Learned estimates of DFT results for materials that may not exist (not first-principles results):

ML-r2SCAN run on yttrium cobalt silicide YCo9Si4 (I4/mcm), paired Y-on-Si and Si-on-Y antisites, charge: 0 finished: energy to exchange two nearby atoms = 3.21 eV
ML-r2SCAN+rVV10 run on Al2SiTe (I-42d), paired Si-on-Te and Te-on-Si antisites, charge: 0 finished: energy to exchange two nearby atoms = 0.70 eV
ML-r2SCAN run on Ba3Hf2Ga5C3N (P4/nmm), paired Ba-on-Ga and Ga-on-Ba antisites, charge: 0 finished: energy to exchange two nearby atoms = 3.57 eV
ML-r2SCAN run on lanthanum sulfide La5S4 (I4/m), paired La-on-S and S-on-La antisites, charge: 0 finished: energy to exchange two nearby atoms = 5.61 eV
ML-r2SCAN run on Zr7Al4GeRu4 (P4/nmm), Ru and Zr on each other's sites, charge: 0 finished: energy to exchange two nearby atoms = 1.98 eV
ML-r2SCAN run on RhGe (C2/m), Rh and Ge on each other's sites, charge: 0 finished: energy to exchange two nearby atoms = 2.37 eV
ML-r2SCAN run on Zr-Mn-Al-Cu compound ZrMn4AlCu (Fm-3m), paired Zr-on-Mn and Mn-on-Zr antisites, charge: 0 finished: energy to exchange two nearby atoms = 0.69 eV
ML-r2SCAN run on Na2Cu2PoO6 (C2/m), paired Cu-on-Na and Na-on-Cu antisites, charge: 0 finished: energy to exchange two nearby atoms = 1.19 eV
ML-r2SCAN run on CsPt2Al9 (P6/mmm), Al and Pt on each other's sites, charge: 0 finished: energy to exchange two nearby atoms = 2.38 eV
ML-r2SCAN run on Ba2Ni2Ge (R-3m), Ba and Ge on each other's sites, charge: 0 finished: energy to exchange two nearby atoms = 3.34 eV
ML-r2SCAN run on weberite Na2CuGaF7, paired Cu-on-Ga and Ga-on-Cu antisites, charge: 0 finished: energy to exchange two nearby atoms = 0.45 eV
ML-r2SCAN run on La-Sn compound LaSn2 (P6_3/mmc), paired Sn-on-La and La-on-Sn antisites, charge: 0 finished: energy to exchange two nearby atoms = 2.56 eV
ML-r2SCAN run on Zn2SnGeP4 (I-4), paired Ge-on-Sn and Sn-on-Ge antisites, charge: 0 finished: energy to exchange two nearby atoms = 0.03 eV
ML-r2SCAN run on La8Tc7Rh3O41 (P4/m), Tc and La on each other's sites, charge: 0 finished: energy to exchange two nearby atoms = 4.33 eV
ML-r2SCAN run on Ba3Ga2Sn2 (Immm), Ga and Sn on each other's sites, charge: 0 finished: energy to exchange two nearby atoms = 0.47 eV
ML-r2SCAN run on tantalum gallium germanide TaGa2Ge2 (Cmcm), paired Ta-on-Ge and Ge-on-Ta antisites, charge: 0 finished: energy to exchange two nearby atoms = 2.52 eV
ML-r2SCAN run on Sr-Hg-Ga compound Sr2Hg3Ga5 (Ibam), paired Hg-on-Ga and Ga-on-Hg antisites, charge: 0 finished: energy to exchange two nearby atoms = 0.02 eV
ML-r2SCAN run on lanthanum manganese oxide La2MnO4 (I4/mmm), paired Mn-on-La and La-on-Mn antisites, charge: 0 finished: energy to exchange two nearby atoms = 3.69 eV
ML-r2SCAN run on YOS (Cmce), paired O-on-S and S-on-O antisites, charge: 0 finished: energy to exchange two nearby atoms = 3.55 eV
ML-r2SCAN+rVV10 run on Al2NP (I-42d), paired Al-on-N and N-on-Al antisites, charge: 0 finished: energy to exchange two nearby atoms = 10.39 eV
ML-r2SCAN run on Ba-Ga-V compound Ba6Ga5V (Immm), paired Ba-on-Ga and Ga-on-Ba antisites, charge: 0 finished: energy to exchange two nearby atoms = 1.71 eV
ML-r2SCAN run on silver zinc gallium selenide AgZn2GaSe4 (Pm), paired Ga-on-Zn and Zn-on-Ga antisites, charge: 0 finished: energy to exchange two nearby atoms = -0.14 eV
ML-r2SCAN run on erbium tantalum carbide ErTaC2 (R-3m), paired Ta-on-Er and Er-on-Ta antisites, charge: 0 finished: energy to exchange two nearby atoms = 1.96 eV
ML-r2SCAN run on strontium palladium arsenide SrPd2As2 (P4/mmm), paired As-on-Pd and Pd-on-As antisites, charge: 0 finished: energy to exchange two nearby atoms = 1.34 eV
ML-r2SCAN run on Ba-Ca-Zn compound BaCa3Zn2 (P4mm), paired Ba-on-Zn and Zn-on-Ba antisites, charge: 0 finished: energy to exchange two nearby atoms = 1.76 eV
ML-r2SCAN+U run on ZrMn2SiPb2F16 (R3), paired Si-on-Mn and Mn-on-Si antisites, charge: 0 finished: energy to exchange two nearby atoms = 2.38 eV
ML-r2SCAN run on HfZr4 (Imma), Zr and Hf on each other's sites, charge: 0 finished: energy to exchange two nearby atoms = 0.12 eV
ML-r2SCAN run on Ca3HfSb (Pm-3m), Hf and Ca on each other's sites, charge: 0 finished: energy to exchange two nearby atoms = 1.27 eV
ML-r2SCAN run on Ti-Cu-Zn compound TiCu4Zn (P4), paired Zn-on-Ti and Ti-on-Zn antisites, charge: 0 finished: energy to exchange two nearby atoms = 0.70 eV
ML-r2SCAN run on Fr2BaLiLuSe6 (R3), paired Lu-on-Li and Li-on-Lu antisites, charge: 0 finished: energy to exchange two nearby atoms = 0.74 eV
ML-r2SCAN run on InGeSi (I4/mmm), Ge and In on each other's sites, charge: 0 finished: energy to exchange two nearby atoms = 0.69 eV
ML-r2SCAN+rVV10 run on Sn8Se7S (P-1), S and Se on each other's sites, charge: 0 finished: energy to exchange two nearby atoms = -0.01 eV